Compound	Space group	Method	Remark	Result
a-As29Sb71	-	ML-r²SCAN+D3	a learned potential made the glass	estimated gap without tail states 1.1 eV
In2 Pa3 Pt1 Se20 Tl15	C2221, No. 20	ML-r²SCAN+rVV10	-	electron effective mass 5 electron masses